Sc6Rh5Zn (Immm, #71) | ML-r2SCAN meta-GGA | interband contribution to ε2 at 1.25 eV: 23.1
BiIn2VO6 (R3, #146) | ML-r²SCAN+U | F_vib(298 K): 25 meV/atom